A fitted model's guesses for materials that may not exist:

ML-r²SCAN+rVV10 run on cubic La2Hg2O (space group Fd-3m, #227) finished: modulus of rigidity = 22.5 GPa
ML-HSE06 run on orthorhombic Cs3KO4 (space group Immm, #71) finished: estimated electronic band gap = 2.94 eV
ML-r2SCAN run on tetragonal CsMg5H11 (space group P-421m, #113) finished: r2SCAN-calculated ε_inf = 3.46
ML-r2SCAN run on trigonal La3SbN2 (space group P-3m1, #164), (10-12)-oriented surface finished: electron work function = 2.68 eV
ML-r2SCAN run on Y6AlRuS6O7 (space group Pnnm) finished: modulus of rigidity = 56 GPa
ML-r2SCAN run on monoclinic Na2UB2O7 (space group C2/c, #15) (remark: without LO-TO splitting) finished: ω_max(Γ) = 1370 cm^-1
ML-r²SCAN+U run on triclinic Li6Ni9(AsO4)8 (space group P-1, #2) finished: modulus of rigidity = 53 GPa
ML-r²SCAN+rVV10 run on P-3m1 MgO2H2(0001) on P-3m1 CaMg2N2(0001) (remark: this method failed a lab check) finished: interfacial work of separation = 0.77 J/m2
ML-r2SCAN run on orthorhombic Sc2Pd3 (space group Cmcm, #63), neutral Pd vacancy, palladium-rich environment finished: energy of formation = 1.64 eV
ML-r2SCAN run on HfMnAl4S9 (space group Pc) finished: modulus of rigidity = 20.9 GPa
ML-r²SCAN+rVV10 run on rhombohedral BaGaAsS (space group R3m, #160) finished: direction-averaged phonon thermal conductivity of the isotopically pure crystal at room temperature from the Boltzmann transport equation with r2SCAN = 3.7 W/m·K
ML-r2SCAN run on tetragonal Sr5Pb3 (space group I4/mcm, #140) finished: bulk resistivity at room temperature = 129 μΩ·cm
ML-HSE06 run on tetragonal BaS3 (space group P-421m, #113), substitutional N on the S site (remark: further charges may be stable) finished: acceptor ionization energy (0/-1) = 1.73 eV
ML-r²SCAN+U and HSE06 run on CoBi2SnO6 (space group R3) finished: high-frequency relative permittivity = 5.33
ML-r2SCAN run on tetragonal Zr2NiRhB2N2 (space group P-4m2, #115) finished: modulus of rigidity = 130 GPa
ML-r²SCAN+rVV10 run on tetragonal InSi2As (space group I-42d, #122) finished: direction-averaged phonon thermal conductivity of the isotopically pure crystal at room temperature from the Boltzmann transport equation with r2SCAN = 31.9 W/m·K